# ML estimates for materials that may not exist

a hexagonal Dy(10-11) contact to hexagonal CdS(11-20) was studied in ML-r2SCAN+rVV10 with HSE06 band edges (remark: this method failed a lab check; 4f levels left out), where its electron barrier equals -0.10 eV. lutetium fluoride (space group Fd-3m, cubic) was studied in ML-HSE06 hybrid DFT, where its predicted band gap equals 9.53 eV. Within ML-r2SCAN+rVV10, the (100) surface of Li2ThSe3 (space group C2/m) is found to have a surface energy of 0.44 J/m². Within ML-r2SCAN+rVV10 with HSE06 band edges, rhombohedral Sb₂Te₂Se(0001) grown on rhombohedral Ge₄As₂Te₇(0001) is found to have a valence offset (film less substrate) of -0.26 eV. Within ML-r2SCAN meta-GGA, Na₂LaTa₃W₂O₁₆ (space group P-1, triclinic) is found to have a hole mass of 4.9 m_e. Within ML-r2SCAN meta-GGA, La2Sc4ZnBi (space group P-3m1) is found to have a plasma frequency of 2.17 eV. Ga₂FeIrO₆ (space group P2₁/c, monoclinic) was studied in ML-r2SCAN meta-GGA, where its formation energy equals -1.56 eV per atom. amorphous Si72Co23Ta5 oxide was studied in ML-r2SCAN+rVV10 (remark: a learned potential made the glass), where its Young's modulus equals 64 GPa. Within ML-r2SCAN+U, SrNi2(PO4)2 (space group P-1) is found to have a shear modulus of 44.6 GPa. Within ML-r2SCAN meta-GGA, the (11-22) surface of MgGaAlF6 (space group P312) is found to have an ionization potential of 7.04 eV. BiTi₂MoO₆ (space group I4₁/acd, tetragonal) was studied in ML-r2SCAN meta-GGA, where its formation energy equals -2.47 eV per atom. Within ML-r2SCAN+rVV10, the (0001) surface of LuGeTe3 (space group P-31m) is found to have an ionization potential of 5.84 eV. Within an ML model of a dielectric-dependent hybrid+SOC, AgNbO₃/LaScO₃ on SrTiO₃(001) (remark: this method failed a lab check) is found to have a hole barrier from the first layer into the second of 0.85 eV. a HfMn/a-Al₂O₃ stack, with 2 O/nm² at the interface was studied in ML-r2SCAN meta-GGA (remark: a learned potential made the glass), where its unrelaxed work of separation equals 3.22 J/m². Bi₂RuO₆ (space group P4₂/mnm, tetragonal) was studied in ML-r2SCAN meta-GGA, where its formation energy equals -1.07 eV per atom. Mg4Se3Te (space group R3m) was studied in ML-r2SCAN+rVV10, where its hole mass equals 1.01 m_e. CaTa₆C₃S₆ (space group C2/m, monoclinic) was studied in ML-r2SCAN meta-GGA, where its predicted band gap equals 0.00 eV. Within ML-r2SCAN meta-GGA, ordered Cs₀.₂Na₀.₈F (space group C2/m, monoclinic) is found to have a hole mass of 7.2 m_e. Mn2CrPd (space group P4/mmm) was studied in ML-r2SCAN meta-GGA, where its plasma frequency equals 4.34 eV. Mg₃In₂ (space group P3m1, trigonal) was studied in ML-r2SCAN meta-GGA, where its mean linear thermal expansion at 300 K equals 22.1 ppm/K. Na₆Mg₃Zn₅Ag₄Sn₂F₃₀ (space group P-1, triclinic) was studied in ML-r2SCAN meta-GGA, where its hole mass equals 6.5 m_e. Within ML-r2SCAN meta-GGA, BaMg₂O₃ (space group Immm, orthorhombic) (absolute temperature 300 K) is found to have an isotopically pure lattice thermal conductivity of 9.5 W/(m K). The (0001) surface plane of Sc₃TlC₂ (space group P6₃/mmc, hexagonal) was studied in ML-r2SCAN meta-GGA, where its surface energy equals 1.27 J/m². Within ML-r2SCAN meta-GGA, the neutral Va_N defect in Sc₇TiN₈ (space group Fm-3m, cubic) (in the nitrogen-rich limit) is found to have a formation energy of 3.99 eV. Within ML-r2SCAN+rVV10, C₃H₅N₅ (space group P2₁/c, monoclinic) is found to have a hole mass of 7.5 m_e. a Ti₃Ta/a-HfSiO₄ stack, with 2 O/nm² at the interface was studied in ML-r2SCAN meta-GGA (remark: a learned potential made the glass; this method failed a lab check), where its effective work function equals 4.02 eV. Within ML-r2SCAN meta-GGA, the (010) surface plane of La₄Mn₅RuS₁₅ (space group Cm, monoclinic) is found to have a work function of 4.81 eV. MgAl₂Te₄ (space group R-3m, rhombohedral) was studied in ML-r2SCAN meta-GGA, where its electronic permittivity equals 6.79. Within ML-r2SCAN meta-GGA, the (101) surface of SiAs2 (space group Pnma) is found to have an ionization potential of 5.32 eV. NiPd5Al2 (space group Pbam) was studied in ML-r2SCAN meta-GGA, where its formation energy equals -0.58 eV per atom. a-Ga₂₇.₉Si₅.₉Al₃.₁Zn₂.₄O₆₀.₇ was studied in ML-r2SCAN+rVV10 (remark: a learned potential made the glass), where its formation energy equals -2.23 eV/atom. Bi₂Se₃ monolayer on a Co(0001) electrode was studied in ML-r2SCAN+rVV10 with HSE06 band edges (remark: this method failed a lab check), where its electron barrier equals -0.80 eV.